Surrogate-model predictions for possibly hypothetical materials (not simulated directly)

C12Br9SmLa2O8 [Cc] | ML-r²SCAN+rVV10 | mean electron effective mass: 8.3 m_e